Estimated by a model fitted to DFT

Q: What does ML-predicted HSE06 give for an extra, interstitial C atom next to interstitial N in θ-Al2O3 (remark: shallow levels aren't counted)?
A: The +3/+2 level relative to the VBM is 0.34 eV.

Task: estimate the ML-estimated HSE06 result for a nearest-neighbor pair of Te replacing an O atom and C on the Si site in low quartz (SiO2) (remark: shallow levels aren't counted).
Answer: +1/0 level, VBM-referenced 2.16 eV

Q: What does ML-predicted HSE06 give for As on the O sublattice as a nearest neighbour of a single Si vacancy in orthorhombic Si2N2O (remark: shallow levels aren't counted)?
A: The 0/-1 ionization level above the VBM is 2.7 eV.

Q: What does estimated HSE06 give for Ta on Ti's site next to interstitial Ti in rutile TiO2 (P42/mnm) (remark: shallow levels aren't counted)?
A: The transition level above valence band (+1/0) is 3.27 eV.

Q: What does surrogate HSE06 give for an extra, interstitial Be atom next to a N atom at an interstitial site in wurtzite GaN (remark: shallow levels aren't counted)?
A: The (+2/+1) level measured from the valence band maximum is 0.95 eV.

Task: estimate the ML-HSE06 result for the Ga_P-V_In pair in zinc-blende InP (remark: shallow levels aren't counted).
Answer: energy of the +2/+1 transition above the valence band top 0.28 eV

Q: What does ML-HSE06 give for a Cr_i interstitial paired with a Cu_i interstitial in silicon (remark: shallow levels aren't counted)?
A: The transition level above valence band (+2/+1) is 0.35 eV.

Task: estimate the estimated HSE06 result for P on O's site next to interstitial N in ferroelectric orthorhombic HfO2 (remark: shallow levels aren't counted).
Answer: 0/-2 thermodynamic level (from VBM) 3.38 eV